Surrogate-model predictions for known or invented materials (not simulated directly)

We ran ML-r2SCAN + spin-orbit coupling on Mg5Te4Se (I4/mmm) and found that its valence-band spin splitting Δ_v is 0.00 meV.
We ran ML-r2SCAN on Cu2ZnGeSe2Te2 (Pmn21) and found that its piezoelectric coefficient d_33 maximized over crystal orientation is 1.0 pC/N.
We ran ML-r2SCAN on LuBiV2O8 (I-4m2) (T = 300 K) and found that its lattice thermal conductivity at a crystallite size of 100 nm is 2.42 W/m·K.
We ran ML-r2SCAN+rVV10 on UAsS (P4/nmm) and found that its ρ_0λ along the best axis is 15.4 ×10⁻¹⁶ Ω m².
When TaCo2Zn (P4mm) is calculated with ML-r2SCAN, the elastic constant C44 is 114.5 GPa.
When HgS5 (Cmmm) is calculated with ML-r2SCAN+rVV10, the E_coh (SOC) is 2.61 eV atom⁻¹.
When the (100) surface of DyAs (Fm-3m) is calculated with ML-r2SCAN, the mean in-plane tensile surface stress is 1.38 N/m.
We ran ML-r2SCAN on Sr3Zr4Fe10Pt (Cmmm) and found that its transverse wave speed c_T is 2.29 km s⁻¹.
We ran ML-r2SCAN on Rh2PtSi4 (R-3m) and found that its elastic constant C12 is 175 GPa.
When SrCa2SnN (P2/m) is calculated with ML-r2SCAN, the Poisson's ratio (μ) is 0.232.
When NaInF4 (P31) is calculated with ML-r2SCAN, the predicted band-gap deformation potential dE_g/d ln V is -2.71 eV.
When Nb4Ni7BP3 (P-3m1) is calculated with ML-r2SCAN, the phonon cut-off frequency ν_max is 599 cm^-1.